Surrogate-model predictions

Formula & Theory & Remark & Interfacial work of separation [J/m2] \\
\hline
orthorhombic IrSi(101) grown on hexagonal TaSi₂(0001) & surrogate r2SCAN+rVV10 & - & 3.42 \\
monoclinic Co₂Al₉(101) grown on tetragonal CuInS₂(101) & surrogate r2SCAN+rVV10 & this method failed a lab check: work of separation & 1.7 \\
P63/mmc Mg(10-10) on Fd-3m LaRh2(100) & surrogate r2SCAN+rVV10 & - & 2.5 \\
cubic K₂SiF₆(111) grown on orthorhombic BaPdS₂(110) & surrogate r2SCAN+rVV10 & - & 0.27 \\
cubic LaPd₃(111) grown on cubic TmAu(111) & surrogate r2SCAN+rVV10 & - & 2.46 \\
Im-3m Na(100) on Fddd TiSi2(010) & surrogate r2SCAN+rVV10 & - & 1.24 \\
cubic PtAl(110) grown on tetragonal CuInSe₂(110) & surrogate r2SCAN+rVV10 & this method failed a lab check: work of separation & 1.39 \\
hexagonal Tm(0001) grown on hexagonal PtSn(101̄0) & surrogate r2SCAN+rVV10 & - & 3.21 \\
tetragonal TiAl₃(101) grown on tetragonal Mn₂Au(001) & surrogate r2SCAN+rVV10 & - & 3.3 \\
trigonal GeO₂(101̄1) grown on cubic RbCl(100) & surrogate r2SCAN+rVV10 & - & 0.58 \\
kagome CoSn(0001) grown on hexagonal Ta₅N₆(0001) & surrogate r2SCAN+rVV10 & - & 3.41 \\
cubic TaC(100) grown on tetragonal Sr₃Ti₂O₇(001) & surrogate r2SCAN+rVV10 & this method failed a lab check: work of separation & 0.99 \\